Within ML-DFT-r2SCAN, SiO2 with a Ba3Au metal gate (remark: a learned potential made the glass; this method failed a lab check) is found to have an effective work function of the metal on the dielectric of 2.82 eV. Within ML-DFT-HSE06, the potassium calcium fluoride KCaF3 in R3m is found to have an estimated energy gap of 8.61 eV. Within ML-r2SCAN+rVV10, amorphous Ge6Sb10Ga42Se42 (remark: a learned potential made the glass) is found to have a density ρ of 5.10 g/cm³. C2/m SrBi2O4(100) on Fm-3m PbF2(110) was studied in ML-r2SCAN+rVV10 (remark: this method failed a lab check), where its work of separation equals 0.35 J/m^2.